Estimates, from a fitted model

compound | ML-estimated Young's modulus [GPa]
TiCu2O2 = 141
Ru0.93Mo0.07C = 391
Zr0.99Ta0.01C0.94 = 402
Hf2Nb3C2O3 = 320
Tb2MnAl4BC4 = 247
Ti3SnC = 184
MgZr(NiSb)2 = 139
MnNiPd = 172
Nb0.53Mn2.47 = 205
CSc0.76Ta0.24 = 327
Tb2Zr2S7 = 103
iridium mononitride = 327
LiLaTe2 = 47.1
Ta0.7Nb0.3C0.964 = 502
TiRu0.0091C0.9009 = 455
ScNb2C = 174
NbZrTiN = 219
Ta0.11Ti0.89B2 (P6/mmm) = 576
Ti7Ga3As3C7 = 242
Cu0.95V0.05 = 140
TmP = 156
molybdenum monocarbide = 546
TiGeO4 = 262
HfCo6Si3Mo2O20 = 128